triclinic Ac2Te3 [P-1], zirconium dopant on an actinium site (Zr_{Ac}) by ML-HSE06 (remark: further charges may be stable) => (0/+) level relative to the valence band maximum 1.2 eV